Surrogate-model predictions

At the ML-r2SCAN+rVV10 level, L21 Co2MnSn(100) grown on cubic BaSnO3(100) (remark: this method failed a lab check: work of separation) shows an ideal work of separation of 3.1 J m-2.
At the ML-r2SCAN+rVV10 level, hexagonal PtSn(10-10) grown on tetragonal BaSrTi2O6(100) [perovskite (110)] (remark: this method failed a lab check: work of separation) shows an ideal work of separation of 1.1 J m-2.
At the ML-r2SCAN+rVV10 level, WC-type ZrTe(10-11) grown on cubic Fe(110) shows an ideal work of separation of 2.9 J m-2.
According to ML-r2SCAN+rVV10, P-62m Pt2Ge(10-10) on I4/mmm In(110) has an ideal work of separation of 2.4 J m-2.
According to ML-r2SCAN+rVV10, P-3m1 Ag2BaS2(10-11) on Pmc21 AlInN2(010) [wurtzite (10-10)] has an ideal work of separation of 1.1 J m-2.
At the ML-r2SCAN+rVV10 level, the RuB2(210) (ruthenium diboride type)/Pb(001) interface (remark: this method has passed no lab check, and failed one on pairs that react) shows an ideal work of separation of 1.5 J m-2.
At the ML-r2SCAN+rVV10 level, tetragonal TiH2(112) grown on skutterudite CoSb3(110) (remark: this method failed a lab check: work of separation) shows an ideal work of separation of 2 J m-2.
At the ML-r2SCAN+rVV10 level, monoclinic SrAl4O7(001) grown on cubic CsHgF3(110) shows an ideal work of separation of 2 J m-2.
According to ML-r2SCAN+rVV10, orthorhombic perovskite SrNbO3(010) grown on cubic ScPt3(100) has an ideal work of separation of 3.2 J m-2.
According to ML-r2SCAN+rVV10, zinc-blende AgI(100) grown on tetragonal Ca4Sb2O(001) has an ideal work of separation of 0.7 J m-2.
According to ML-r2SCAN+rVV10, fluorite-type DyH2(111) grown on orthorhombic V3B4(001) has an ideal work of separation of 2.7 J m-2.
At the ML-r2SCAN+rVV10 level, cubic Li2Se(111) grown on monoclinic ZrSe3(001) shows an ideal work of separation of 0.3 J m-2.
According to ML-r2SCAN+rVV10, P6/mmm ZrB2(10-11) on P63/mcm Hf5Si3(10-10) has an ideal work of separation of 4.2 J m-2.
At the ML-r2SCAN+rVV10 level, hexagonal BN(0001) grown on hexagonal BaAgP(0001) shows an ideal work of separation of 0.4 J m-2.
According to ML-r2SCAN+rVV10, cubic SrMg(111) grown on anticotunnite Cs2S(001) (remark: this method failed a lab check: work of separation) has an ideal work of separation of 0.5 J m-2.
According to ML-r2SCAN+rVV10, hexagonal Zn(10-10) grown on hexagonal YSF(0001) (remark: this method failed a lab check: work of separation) has an ideal work of separation of 0.4 J m-2.
At the ML-r2SCAN+rVV10 level, P63/mmc Pt2Si3(0001) on R-3m RbLaS2(10-14) (remark: this method failed a lab check: work of separation) shows an ideal work of separation of 1 J m-2.
At the ML-r2SCAN+rVV10 level, α-Al(110) grown on tetragonal Si3Ge(112) [diamond structure (110)] (remark: this method failed a lab check: work of separation) shows an ideal work of separation of 2 J m-2.
According to ML-r2SCAN+rVV10, hexagonal Co(10-10) grown on cubic BaSnO3(110) (remark: this method failed a lab check: work of separation) has an ideal work of separation of 2.2 J m-2.
At the ML-r2SCAN+rVV10 level, hexagonal Zr3Al3C5(0001) grown on tetragonal LiOH(001) (remark: this method failed a lab check: work of separation) shows an ideal work of separation of 0.8 J m-2.
At the ML-r2SCAN+rVV10 level, Pu2C3-type Y2C3(100) grown on orthorhombic ZrGe2(010) shows an ideal work of separation of 2.3 J m-2.
At the ML-r2SCAN+rVV10 level, α-W(110) grown on tetragonal NiSi3P4(102) (remark: this method failed a lab check: work of separation) shows an ideal work of separation of 3.3 J m-2.
According to ML-r2SCAN+rVV10, hexagonal Sc5Ge3(0001) grown on rhombohedral MgTiO3(0001) (remark: this method failed a lab check: work of separation) has an ideal work of separation of 2 J m-2.
According to ML-r2SCAN+rVV10, tetragonal Nb4O5(101) grown on 4H-CdBr2(0001) (remark: this method failed a lab check: work of separation) has an ideal work of separation of 0.7 J m-2.
According to ML-r2SCAN+rVV10, Fm-3m Ir(110) on I4/mcm W2B(101) has an ideal work of separation of 7.3 J m-2.
According to ML-r2SCAN+rVV10, I41/a SrMoO4(001) on Pbca PdS2(001) has an ideal work of separation of 0.5 J m-2.
According to ML-r2SCAN+rVV10, Pm-3m LaZn(111) on P63/mmc Os(10-10) has an ideal work of separation of 3.8 J m-2.
According to ML-r2SCAN+rVV10, cubic RuAl(110) grown on D0a Cu3Al(100) has an ideal work of separation of 3.8 J m-2.
According to ML-r2SCAN+rVV10, cubic YMg(110) grown on orthorhombic LaYO3(110) (remark: this method failed a lab check: work of separation) has an ideal work of separation of 1.6 J m-2.
According to ML-r2SCAN+rVV10, R-3m RbYS2(10-14) on F-43m InP(110) has an ideal work of separation of 0.6 J m-2.
At the ML-r2SCAN+rVV10 level, Pm-3m TbHg(110) on P63/mmc Er(10-10) shows an ideal work of separation of 2.3 J m-2.
At the ML-r2SCAN+rVV10 level, tetragonal Pd4Se(001) grown on rhombohedral CdCN2(01-12) (remark: this method failed a lab check: work of separation) shows an ideal work of separation of 1.3 J m-2.